Estimates, from a fitted model

# ML-estimated elastic constant C44 [GPa]
Mg3Al8CrSi6 37.3
Lu3Nb4ClO14 51
Ru0.54Rh0.46 157
Zn0.74Fe0.18Mg0.08Al1.96Ga0.04O4 142
Pb0.74Fe0.18Mg0.0768Mn0.0032Al2S4 20.3
HgTe0.94S0.06 18.0
AlCu3Br6 13.5
SrCl 12.4
Rb3Li3Ni2I10 4.69
Nb0.96Ta0.04B1.99 238
HfRh2 (No. 227) 111
BaGd2Se4 28.6
Mn3Sb5V2 48.4
Ag0.95Au0.05 46.2
DyNi2B2N 75
Na3Ta (P6/mmm) 6.6
Sr(BO3)2 27.1
Ni2C 78
Na0.03K0.97F (Fm-3m) 12.1
MgCrNi (No. 225) 57
Sr0.7Ca0.3FeO2 46.9
BaKF3 15.2
RbOs3ICl12 6.8
NiPd3 93
F2 1.66
Al0.8Co6.12Fe0.2W0.88 158
Nb3FeNi3B5 180
I8S5 (No. 217) 7.1
AgCdF3 15.3
Bi3AsSe3 24.8
Hf0.1Sc2Mn0.9O4 85
Ni2NF 70